{"formula": "rhombohedral Br3IrSe6", "sg": "R-3c", "xc": "ML-r²SCAN+rVV10", "hole mass [m_e]": 1.50}
{"formula": "triclinic Se6SiSn2", "sg": "P-1", "xc": "ML-r²SCAN+rVV10", "estimated band gap [eV]": 1.31}
{"formula": "hexagonal Br3DyN3Na9", "sg": "P63/mmc", "xc": "ML-r2SCAN", "hole mass [m_e]": 8.4}
{"formula": "Sn-terminated 211 MAX-type titanium tin carbide (0001)–ruthenium (0001) interface", "xc": "ML-r²SCAN+rVV10", "remark": "this method failed a lab check", "work of separation [J/m²]": 3.60}
{"formula": "tetragonal Ge2Ni6S5Te5", "sg": "P-421m", "xc": "ML-r2SCAN", "bulk modulus [GPa]": 46.5}
{"formula": "YPt3 on an aluminum antimonide (001) substrate", "xc": "ML-r2SCAN", "interface energy [J/m²]": -0.21}
{"formula": "amorphous Zr63Si27Y6Lu4 oxide", "xc": "ML-r²SCAN+rVV10", "remark": "a learned potential made the glass", "Young's modulus [GPa]": 114}
{"formula": "tetragonal Nb2W3(116) surface", "sg": "I4/mmm", "xc": "ML-r2SCAN", "work function [eV]": 3.98}